crystal; space group; functional; cohesive energy with spin-orbit coupling [eV/atom]
IrPd5Te8; F-43m; ML-r2SCAN meta-GGA; 3.4
V₁₂ZnSn₃; P4/nmm, no. 129; ML-r2SCAN meta-GGA; 4.2
Fe₁₄CuSiO₂₄; I4₁md, no. 109; ML-r2SCAN meta-GGA; 5.2
TeSeO3; P-1; ML-r2SCAN+rVV10; 3.6
La₃GaBr₃; Pm-3m, no. 221; ML-r2SCAN+rVV10; 4.4
ThSc₂In₃IrRu₃; P1, no. 1; ML-r2SCAN meta-GGA; 5.0
Ba₃SrY₁₂O₂₄; Pmmm, no. 47; ML-r2SCAN meta-GGA; 6.6
Pt₅InZn; P4/mmm, no. 123; ML-r2SCAN meta-GGA; 4.5
Ba₂Ni₁₃As₇; P-31m, no. 162; ML-r2SCAN meta-GGA; 4.2
Ti₂RhPt₆; C2/m, no. 12; ML-r2SCAN meta-GGA; 5.8
Sc₄AlIr₅; P-6m2, no. 187; ML-r2SCAN meta-GGA; 6.2
Rb₂Li₃TlS₁₂; P-42m, no. 111; ML-r2SCAN+rVV10; 3.2
Zr₄IrAg; P4/mmm, no. 123; ML-r2SCAN meta-GGA; 5.7
MgTe3; P21/m; ML-r2SCAN+rVV10; 2.6
SnSr₂; R-3m, no. 166; ML-r2SCAN+rVV10; 3.1
Nb₂Ru₃Al; P-43n, no. 218; ML-r2SCAN meta-GGA; 6.4
KLiTa2H4O8; P3c1; ML-r2SCAN meta-GGA; 5.3
Sr₄ZnSb₃; Pmm2, no. 25; ML-r2SCAN meta-GGA; 3.1
Cu₂Au₅In; Pbam, no. 55; ML-r2SCAN meta-GGA; 3.6
HfMnNi₂; P4/mmm, no. 123; ML-r2SCAN meta-GGA; 4.9
ZrSc₃Ni₁₄; P-1, no. 2; ML-r2SCAN meta-GGA; 4.9
MgTa4Te8; P63/mmc; ML-r2SCAN meta-GGA; 4.2
Ca₂HgN; Cmcm, no. 63; ML-r2SCAN meta-GGA; 3.2
Na₃La₃ZrSe₈; R-3m, no. 166; ML-r2SCAN+rVV10; 4.8